Crystal, Functional, Ec − EF at the interface [eV]
Pb(111) on Y2SiO5(−111) (X2 oxyorthosilicate structure), ML-r²SCAN+rVV10 with HSE06 band edges, 2.93
interface between rhodium(111) and yttrium orthosilicate (001), ML-r²SCAN+rVV10 with HSE06 band edges, 3.71
interface between platinum(001) and calcium fluoride (111), ML-r²SCAN+rVV10 with HSE06 band edges, 4.92
interface between CuPd(110) and barium tungstate (001), ML-r²SCAN+rVV10 with HSE06 band edges, 2.40
interface between gold(001) and Ca-terminated calcium titanate (010), ML-r²SCAN+rVV10 with HSE06 band edges, 1.90
interface between titanium nitride (001) and tantalum pentoxide (110), ML-r²SCAN+rVV10 with HSE06 band edges, 1.04
Al3Sc(111) on Ca-ended CaZrO3(010) (orthorhombic perovskite structure), ML-r²SCAN+rVV10 with HSE06 band edges, 1.15
interface between gallium(010) and tin dioxide (110), ML-r²SCAN+rVV10 with HSE06 band edges, -0.38